Output of a DFT surrogate for possibly hypothetical materials (not calculations):

With ML-r2SCAN+rVV10, we obtain for amorphous As5Ge50Se45 (remark: a learned potential made the glass) a density of 4.80 g/cm^3.

Calculations on Sn2MgO5 in P21/c with ML-r2SCAN yield an electron band mass of 0.28 m_e.

Calculations on CaNiGa3 in Cmcm with ML-r2SCAN yield a formation energy of -0.51 eV per atom.

With ML-HSE06+SOC, we obtain for the interface of In0.0625Ga0.9375As0.125Sb0.875 with GaAs1−xSbx (x = 0.8125), (001) orientation, at the in-plane lattice constant of InAs (remark: this method failed a lab check) a valence band offset ΔEv (positive if lower in GaAs0.1875Sb0.8125) of 0.01 eV.